Properties predicted by machine learning for known or invented materials (not simulated directly):

Within ML-r2SCAN+rVV10, Ho₈P₃SiTe₄ in R3̄m is found to have a DOS at EF of 0.33 per eV per atom.
Within ML-r²SCAN, HMgNaO₄Si in P2₁2₁2₁ is found to have a highest polar longitudinal optical phonon frequency of 2887 cm-1.
Within ML-r2SCAN shifted to the HSE06 gap, Ca2In2O5 in Cc is found to have a c-axis refractive index at 589 nm of 2.0.
Within ML-r²SCAN, FeO₃Sr₂ in P1̄ (temp. 300 K) is found to have a phonon thermal conductivity (κph) of 4 W/mK.
Within ML-r²SCAN, IKO₃ in R3c is found to have an Eb (hole polaron) of 156 meV.
Within ML-r2SCAN with HSE06 band edges, a Sc interstitial in Lu₄Sc₃Se₁₂ in P1̄ (at the chemical potential limit most favorable to the defect) (remark: further charges may be stable) is found to have a formation energy at the VBM for charge state +2 of 0.2 eV.
Within ML-r2SCAN+rVV10 shifted to the HSE06 gap, C₁₄H₁₀N₄O₄ in P1̄ is found to have a double refraction for 589 nm light of 0.7.
Within ML-r2SCAN with HSE06 band edges, a Ni-on-Ag substitution in Ag₂CdGeS₂Te₂ in R3̄c (remark: further charges may be stable) is found to have a (1+/0) CTL below the CBM of 0.5 eV.
AsCeNaO₅ in C2/c was studied in ML-r²SCAN, where its energy separation between the two lowest conduction bands equals 0.0 eV.
a-Al₀.₅₈In₀.₄₂O₀.₈₃N₀.₄₄₇ was studied in ML-r2SCAN with HSE06's shift (remark: a learned potential made the glass; this method failed a lab check), where its optical constant n at 633 nm equals 2.10.
CaRhSr₃ in C222₁ was studied in ML-r2SCAN+rVV10, where its ρλ along the most favorable axis equals 31 ×10⁻¹⁶ Ω m².
AgBeGaO3 in R3m was studied in ML-r2SCAN shifted to the HSE06 gap, where its double refraction for 589 nm light equals 0.07.
Hf₆OSi in R3̄ was studied in ML-r²SCAN, where its average acoustic velocity equals 2.6 km/s.
ScHf2Zr3 in P4/mmm was studied in ML-r²SCAN, where its root-mean-square Fermi velocity equals 3.2 ×10⁵ m/s.
Ga₀.₇₅In₀.₂₅As/In₀.₈₁₂₅Al₀.₁₈₇₅As₀.₃₁₂₅Sb₀.₆₈₇₅ grown on GaAs₀.₃₁₂₅Sb₀.₆₈₇₅(001) was studied in ML-HSE06+SOC, where its estimated band gap Eg of the first layer equals 0.42 eV.
a-Ge₃₇As₂₀Sb₁₂Te₃₁ was studied in ML-r2SCAN+rVV10 (remark: a learned potential made the glass), where its average atomic coordination equals 3.